Estimates from a network trained on simulations for materials that may not exist (not calculations).

Within ML-r2SCAN+D3, amorphous As32Sb20Se24S24 (remark: a learned potential made the glass) is found to have a formation energy of -0.07 eV/atom.

amorphous MgSiON (26.1 at.% Mg, 17.4 at.% Si, 47.4 at.% O and 9 at.% N) was studied in ML-DFT-r2SCAN (remark: a learned potential made the glass), where its formation energy equals -2.60 eV/atom.

amorphous As61Al39 oxynitride with 29% N was studied in ML-DFT-r2SCAN (remark: a learned potential made the glass), where its formation energy equals -1.86 eV/atom.

amorphous Se-As-Te-Si-Ge (32 at.% As, 17 at.% Te, 10 at.% Si and 6 at.% Ge, balance Se) was studied in ML-r2SCAN+D3 (remark: a learned potential made the glass), where its formation energy equals -0.07 eV/atom.

amorphous Se-S-Ge (18 at.% S and 13 at.% Ge, balance Se) was studied in ML-r2SCAN+D3 (remark: a learned potential made the glass), where its formation energy equals -0.02 eV/atom.

Within ML-r2SCAN+D3, amorphous Te-As-Se-Sb (26 at.% As, 14 at.% Se and 8 at.% Sb, balance Te) (remark: a learned potential made the glass) is found to have a formation energy of 0.07 eV/atom.

Within ML-DFT-r2SCAN, amorphous silicon scandium oxide (Si0.63Sc0.37O1.815) (remark: a learned potential made the glass) is found to have a formation energy of -3.16 eV/atom.

Within ML-DFT-r2SCAN, amorphous silicon aluminum oxide (Si0.54Al0.46O1.77) (remark: a learned potential made the glass) is found to have a formation energy of -2.99 eV/atom.

amorphous Si79Ta11Y10 oxynitride with 20% N was studied in ML-DFT-r2SCAN (remark: a learned potential made the glass), where its formation energy equals -2.55 eV/atom.

amorphous silicon yttrium aluminum oxide (Si0.54Y0.32Al0.14O1.77) was studied in ML-DFT-r2SCAN (remark: a learned potential made the glass), where its formation energy equals -3.24 eV/atom.

amorphous Ge23Si77 was studied in ML-r2SCAN+D3 (remark: a learned potential made the glass), where its formation energy equals -0.47 eV/atom.

amorphous S-Si-As (17 at.% Si and 7 at.% As, balance S) was studied in ML-r2SCAN+D3 (remark: a learned potential made the glass), where its formation energy equals -0.31 eV/atom.

amorphous germanium strontium oxide (Ge0.73Sr0.27O1.73) was studied in ML-DFT-r2SCAN (remark: a learned potential made the glass), where its formation energy equals -2.36 eV/atom.

amorphous As32Sb17Si21Te30 was studied in ML-r2SCAN+D3 (remark: a learned potential made the glass), where its formation energy equals 0.06 eV/atom.

amorphous Se-Te-Si (20 at.% Te and 18 at.% Si, balance Se) was studied in ML-r2SCAN+D3 (remark: a learned potential made the glass), where its formation energy equals -0.17 eV/atom.

Within ML-r2SCAN+D3, amorphous Te-Se-Al (20 at.% Se and 17 at.% Al, balance Te) (remark: a learned potential made the glass) is found to have a formation energy of -0.15 eV/atom.

Within ML-DFT-r2SCAN, amorphous Si86Al10Ta4 oxide (remark: a learned potential made the glass) is found to have a formation energy of -2.93 eV/atom.

amorphous Cr85Ti15 oxide was studied in ML-DFT-r2SCAN (remark: a learned potential made the glass), where its formation energy equals -2.04 eV/atom.

Within ML-DFT-r2SCAN, amorphous silicon tantalum lanthanum oxide (Si0.71Ta0.2La0.09O2.055) (remark: a learned potential made the glass) is found to have a formation energy of -2.99 eV/atom.

amorphous silicon lanthanum titanium oxide (Si0.52La0.42Ti0.06O1.79) was studied in ML-DFT-r2SCAN (remark: a learned potential made the glass), where its formation energy equals -3.31 eV/atom.

Within ML-r2SCAN+D3, amorphous As12Sb4Se84 (remark: a learned potential made the glass) is found to have a formation energy of 0.05 eV/atom.

Within ML-DFT-r2SCAN, amorphous Sc-doped Al2O3 (23 cation % Sc) (remark: a learned potential made the glass) is found to have a formation energy of -3.24 eV/atom.

Within ML-r2SCAN+D3, amorphous Te-Se-As-Si (34 at.% Se, 12 at.% As and 6 at.% Si, balance Te) (remark: a learned potential made the glass) is found to have a formation energy of 0.02 eV/atom.

Within ML-r2SCAN+D3, amorphous Si9Sb9Se82 (remark: a learned potential made the glass) is found to have a formation energy of -0.08 eV/atom.